MgHfTeO6 (P312) / ML-HSE06 / electronic permittivity: 3.54
MgCrO4 (magnesium chromate(VI)) (P2/c) / ML-r2SCAN / electronic permittivity by r2SCAN: 6.06
NaGdTi2O6 (Pmn21) / ML-HSE06 / electronic permittivity: 5.04
VZnAsO6 (Fddd) / ML-r2SCANh / electronic permittivity: 4.34
Li2ErYTe4 (P2/m) / ML-r2SCAN / electronic permittivity by r2SCAN: 7.45
CsKSi6As6 (Pmc21) / ML-r2SCAN / electronic permittivity by r2SCAN: 7.46
Cu2MnSiTe4 (I-42m) / ML-r2SCAN and r2SCAN+rVV10 / electronic permittivity: 10.2
YCu3(OH)6Cl3 (P-3m1) / ML-HSE06 / electronic permittivity: 3.23
BaAs2O6 (C2/c) / ML-r2SCAN / electronic permittivity by r2SCAN: 3.15
Y2MgGeO6 (R-3) / ML-r2SCAN / electronic permittivity: 3.95
Ba2YInO5 (P21/m) / ML-r2SCAN+U and HSE06 / electronic permittivity: 3.73
KTaO3 (F-43m) / ML-r2SCANh / electronic permittivity: 4.18
Na2Sb4O7 (P21/m) / ML-r2SCAN / electronic permittivity by r2SCAN: 3.91
In2SeS4 (P42/mcm) / ML-r2SCAN / electronic permittivity by r2SCAN: 6.43
Pm2GeO5 (P21/c) / ML-HSE06 / electronic permittivity: 3.55
Na5BrCl4 (R-3m) / ML-r2SCAN / electronic permittivity: 2.50
C29H32N4O4 (I-4) / ML-r2SCAN / electronic permittivity: 2.67
KBiO2 (C2/c) / ML-r2SCAN / electronic permittivity by r2SCAN: 3.95
Li2ZnGeSe3S (Cm) / ML-HSE06, on the structure from r2SCANh / electronic permittivity in HSE06: 5.16
Tl2Sn2Te3 (C2/c) / ML-r2SCAN and r2SCAN+rVV10 / electronic permittivity: 19.9
Sn5O2(PaO4)2 (P21/c) / ML-r2SCAN / electronic permittivity: 5.25
BaSrZrRuO6 (P21/c) / ML-r2SCANh / electronic permittivity: 5.66
Ba6Ca3W3SeS14 (R3m) / ML-r2SCAN / electronic permittivity by r2SCAN: 5.77
ilmenite-type calcium metastannate / ML-r2SCAN / electronic permittivity: 3.56
SrAlO(BO3) (Pccn) / ML-HSE06 / electronic permittivity: 2.53
Er2ZrS5 (Pnma) / ML-r2SCAN / electronic permittivity by r2SCAN: 8.2
LuZrNbO6 (P42nm) / ML-r2SCAN / electronic permittivity: 4.85
Sr2Nd2Fe2Sb2Se3S8 (Pnma) / ML-HSE06 / electronic permittivity: 7.72
Al2SnO4F2 (Pnma) / ML-HSE06 / electronic permittivity: 2.79
Tl3BiS3 (P21/m) / ML-r2SCAN / electronic permittivity by r2SCAN: 11.1
Ag3AuTeS (P21) / ML-r2SCAN / electronic permittivity by r2SCAN: 11.7
Ba2CaO2I2 (I4/mmm) / ML-HSE06 / electronic permittivity: 3.79